Estimated by a model fitted to DFT

[estimated DFT-HSE06] SiC (No. 216), interstitial tantalum diffusion, 3C, q=+3: migration barrier = 2.12 eV